ML estimates for real and hypothetical materials (not simulated directly).

crystal; space group; theory; lowest of the three principal unscreened plasma energies [eV]
Ru5Ti6Zn; Immm, orthorhombic; ML-DFT (r2SCAN); 2.79
Sr10Ni6Sn20Pd9Rh5; I4/m; ML-DFT (r2SCAN); 2.35
Ag5AlS; P4/mmm, tetragonal; ML-DFT (r2SCAN); 4.68
La2NiCuZn4; Amm2; ML-DFT (r2SCAN); 2.93
AuGa4U; Cmcm, orthorhombic; ML-DFT (r2SCAN); 2.66
P2S3Sc6Se; C2/m, monoclinic; ML-DFT (r2SCAN); 3.37
AgBi2La; P4/nmm, tetragonal; ML-r2SCAN+rVV10; 1.93
CuRhRuTi; Pmmm, orthorhombic; ML-DFT (r2SCAN); 4.10
Ca2Co4Ge4Y; I-42m, tetragonal; ML-DFT (r2SCAN); 1.73
Ag4Ba2CaIn3; P-4m2, tetragonal; ML-DFT (r2SCAN); 2.70
OsP2Zr; Pnma, orthorhombic; ML-DFT (r2SCAN); 2.07
B2FeMn; Pmc2_1, orthorhombic; ML-DFT (r2SCAN); 3.29
Rh18TaTi3; P-3c1, trigonal; ML-DFT (r2SCAN); 4.20
BiCu2Pd8; C2/m, monoclinic; ML-DFT (r2SCAN); 3.33
AuBi2Sr; I4/mmm, tetragonal; ML-r2SCAN+rVV10; 3.15
PScV; I4/mmm, tetragonal; ML-DFT (r2SCAN); 2.23
Hf4MnSn3; P4/mmm; ML-DFT (r2SCAN); 2.39
HfRh; I4/mmm, tetragonal; ML-DFT (r2SCAN); 4.53
Mg2PdMn; P4mm; ML-DFT (r2SCAN); 4.75
Ge4NiSr2Zn3; P-4m2, tetragonal; ML-DFT (r2SCAN); 2.80
BaCa2ScSe4; P2/m, monoclinic; ML-r2SCAN+rVV10; 2.46
AlB2N2Nb3Zr8; P-3m1, trigonal; ML-DFT (r2SCAN); 2.00
Fe5Si2Y; Immm, orthorhombic; ML-DFT (r2SCAN); 3.04
Au9SnZn3; C2/m, monoclinic; ML-DFT (r2SCAN); 5.57